AgAs0.55Sb0.45S2 [Fm-3m]'s room-temperature ML-estimated lattice parameter is 6.6 angstroms.